1. Sr5(PO4)3F (space group P63/m): ML-DFT (r2SCAN) effective mass of electrons 0.50 mₑ
2. La2Cu2MgO6 (space group I4/mmm): ML-DFT (r2SCAN) effective mass of electrons 1.14 mₑ
3. GaGeCN (space group P3m1): ML-DFT (r2SCAN) effective mass of electrons 0.181 mₑ
4. C9H9N3O2S2 (space group P-1): ML-r²SCAN+rVV10 effective mass of electrons 5.2 mₑ
5. indium tin selenide (In2SnSe4) (space group P-42m): ML-r²SCAN+rVV10 effective mass of electrons 0.40 mₑ
6. C5H5CuAtN3O2 (space group P21/c): ML-r²SCAN+rVV10 effective mass of electrons 4.9 mₑ
7. Ba3Gd3BiBr2O8 (space group P1): ML-DFT (r2SCAN) effective mass of electrons 2.45 mₑ
8. CsLaP2S6 (space group P21/c): ML-DFT (r2SCAN) effective mass of electrons 9.2 mₑ